| crystal | space group | functional | remark | result |
|---|---|---|---|---|
| Cr4 Fe7 Mn3 Rh7 Sn3 | P3m1 | ML-r²SCAN | - | resistivity times mean free path along worst axis 41.2 ×10⁻¹⁶ Ω m² |
| Pr1 Te3 Tm1 | P2_1/m | ML-r²SCAN | - | distance to the next conduction band 0.54 eV |
| AuPt2Cu4 | P42/mnm | ML-r²SCAN | - | plasmonic quality −ε1/ε2 at 633 nm 0.49 |
| Ge4 Ta3 Y2 | P2_1/c | ML-r²SCAN | probably metallic, and in good metals electrons carry most of the heat | minimum lattice thermal conductivity 0.89 W/(m K) |